Estimates for ideal, clean interfaces

ML-estimated r²SCAN+rVV10 run on Nb5Te4(100) [I4/m] on K2Te(111) [Fm-3m] (remark: this method failed a lab check: work of separation) finished: interface separation energy = 0.21 J/m^2